Approximate values: calculated results with some random noise added.

For the transition level below conduction band (+2/+1) of a substitutional sulfur dopant (S(C)) in cubic diamond (C), approximate hybrid DFT (HSE06) yields about 2.82 eV.
Property: transition level below conduction band (+5/+3); system: the sulfur–sodium complex (S(O)–Na(Zn)) in B4 ZnO (remark: Na_Zn–S_O(+5) can rearrange into a lower defect; the host may rearrange around Na_Zn–S_O(+5); Na_Zn–S_O(+5) may not be converged); approximate hybrid DFT (HSE06) value: 1.9 eV.
When N on O's site next to Ta on Hf's site in monoclinic HfO2 (P21/c) (remark: N_O–Ta_Hf(+6) has rearranged away from the named sites; N_O–Ta_Hf(+6) may not be converged; the host may rearrange around N_O–Ta_Hf(+5)) is treated with approximate hybrid DFT (HSE06), the transition level below conduction band (+6/+5) is 5.22 eV.
For Si on Zr's site next to Ta on Zr's site in monoclinic ZrO2 (P21/c), the transition level below conduction band (+2/+1) expected from approximate hybrid DFT (HSE06) is about 4.50 eV.
If you need the transition level below conduction band (+2/0) for N on C's site next to P on Si's site in 3C-SiC (F-43m), approximate hybrid DFT (HSE06) gives 0.28 eV.
For reference, the approximate hybrid DFT (HSE06) transition level below conduction band (+1/0) for the nitrogen–fluorine complex (N(O)–F(O)) in α-quartz GeO2 (remark: F_O–N_O(+1) has rearranged away from the named sites; F_O–N_O(0) has rearranged away from the named sites) is 4.08 eV.
Entry for the vacancy–arsenic complex (Va(Si)–As(Si)) in zinc-blende SiGe (F-43m, ordered alloy phase) (remark: As_Si–v_Si(-1) can rearrange into a lower defect; As_Si–v_Si(-2) can rearrange into a lower defect): approximate hybrid DFT (HSE06) transition level below conduction band (-1/-2) = about 0.21 eV.
The transition level below conduction band (0/-1) obtained with approximate hybrid DFT (HSE06) for the vacancy–arsenic complex (Va(C)–As(Si)) in 4H-SiC is 1.3 eV.
For a system consisting of the titanium–beryllium complex (Ti(Ga)–Be(Ga)) in beta-Ga2O3 (C2/m) (remark: the host may rearrange around Be_Ga–Ti_Ga(+2)), the approximate hybrid DFT (HSE06) transition level below conduction band (+2/+1) is about 3.95 eV.
In approximate hybrid DFT (HSE06), the transition level below conduction band (+1/-2) associated with the vacancy–hafnium complex (Va(In)–Hf(In)) in bixbyite In2O3 (remark: the host may rearrange around Hf_In–v_In(+1)) is about 0.6 eV.
With approximate hybrid DFT (HSE06), the transition level below conduction band (0/-1) for the carbon–boron complex (C(Si)–B(Si)) in low quartz (SiO2) is 4.53 eV.
